Q: What does ML-DFT (r2SCAN) give for the (113) face of AcBi2O4Br [P4/mmm]?
A: The mean in-plane tensile surface stress is 0.49 N/m.

Task: estimate the ML-DFT (r2SCAN) result for the (0001) face of YbRhIn [P-62m].
Answer: mean in-plane tensile surface stress 0.71 N/m

Task: estimate the ML-DFT (r2SCAN) result for the (101) surface of NdRh2Hf2C [I4/mmm].
Answer: mean in-plane tensile surface stress 1.77 N/m

Task: estimate the ML-DFT (r2SCAN) result for the (10-14) face of strontium carbodiimide [R-3c].
Answer: mean in-plane tensile surface stress -0.12 N/m

Q: What does ML-DFT (r2SCAN) give for the (111) face of HfCu3 [Pm-3m]?
A: The mean in-plane tensile surface stress is 2.10 N/m.

Q: What does ML-r²SCAN+U+rVV10 give for the (10-1) face of MgO3 [C2/m]?
A: The mean in-plane tensile surface stress is 0.81 N/m.

Task: estimate the ML-r²SCAN+rVV10 result for the (011) face of La2GaBi2AsS9 [P2_1/m].
Answer: mean in-plane tensile surface stress 0.22 N/m

Task: estimate the ML-DFT (r2SCAN) result for the (101) face of Zr6Zn5Sn [Immm].
Answer: mean in-plane tensile surface stress 1.66 N/m

Task: estimate the ML-DFT (r2SCAN) result for the (151) face of Nb4AuAl [Cmmm].
Answer: mean in-plane tensile surface stress 2.57 N/m

Q: What does ML-DFT (r2SCAN) give for the (001) face of calcium monosilicide [Cmcm]?
A: The mean in-plane tensile surface stress is 1.32 N/m.

Q: What does ML-r²SCAN+rVV10 give for the (131) face of Ba6Ga2TeO12 [C2/m]?
A: The mean in-plane tensile surface stress is 0.94 N/m.

Q: What does ML-DFT (r2SCAN) give for the (310) face of Y3VO6 [Cmc2_1]?
A: The mean in-plane tensile surface stress is 0.61 N/m.

Task: estimate the ML-DFT (r2SCAN) result for the (10-1) face of BaCaTiO4 [P2_1/m].
Answer: mean in-plane tensile surface stress 0.32 N/m

Task: estimate the ML-DFT (r2SCAN) result for the (01-14) face of palladium triphosphide [P-3m1].
Answer: mean in-plane tensile surface stress 0.89 N/m

Q: What does ML-DFT (r2SCAN) give for the (001) face of BeP [Pbca]?
A: The mean in-plane tensile surface stress is -0.06 N/m.

Q: What does ML-r²SCAN+rVV10 give for the (110) face of Y3GeS6 [Cmc2_1]?
A: The mean in-plane tensile surface stress is 0.57 N/m.